Pa10Ta5Ge3SeO2 (Cmmm) / ML-DFT (r2SCAN) / highest plasma frequency ω_p in any direction: 2.70 eV
ScO2NiCu2Zn3 (Pmmm) / ML-DFT (r2SCAN) / highest plasma frequency ω_p in any direction: 5.59 eV
YSc6Mn2SiB8N3 (R-3m) / ML-DFT (r2SCAN) / highest plasma frequency ω_p in any direction: 2.33 eV
Y7Pd2 (P-3m1) / ML-DFT (r2SCAN) / highest plasma frequency ω_p in any direction: 2.02 eV
In3S (Imma) / ML-r²SCAN+rVV10 / highest plasma frequency ω_p in any direction: 5.52 eV
Ba12SrAu5 (Immm) / ML-DFT (r2SCAN) / highest plasma frequency ω_p in any direction: 1.73 eV
ZrRhNi (P63/mmc) / ML-DFT (r2SCAN) / highest plasma frequency ω_p in any direction: 4.51 eV
Ba3LaHg3 (P63/mmc) / ML-DFT (r2SCAN) / highest plasma frequency ω_p in any direction: 2.33 eV
Ba2Sr2In (I4/mmm) / ML-DFT (r2SCAN) / highest plasma frequency ω_p in any direction: 2.84 eV
ordered SrAu2Ga0.5Al1.5 (P-4m2) / ML-DFT (r2SCAN) / highest plasma frequency ω_p in any direction: 5.60 eV
UIrGa5 (P4/mmm) / ML-DFT (r2SCAN) / highest plasma frequency ω_p in any direction: 3.50 eV
YOs4Ga (P6/mmm) / ML-DFT (r2SCAN) / highest plasma frequency ω_p in any direction: 4.59 eV
La2CuZn5 (Cmcm) / ML-DFT (r2SCAN) / highest plasma frequency ω_p in any direction: 3.61 eV
Ni14GeAl (P4/mmm) / ML-DFT (r2SCAN) / highest plasma frequency ω_p in any direction: 4.35 eV
PrNbPO (P4/nmm) / ML-DFT (r2SCAN) / highest plasma frequency ω_p in any direction: 3.88 eV
GaZr2Te4 (C2/m) / ML-r²SCAN+rVV10 / highest plasma frequency ω_p in any direction: 3.28 eV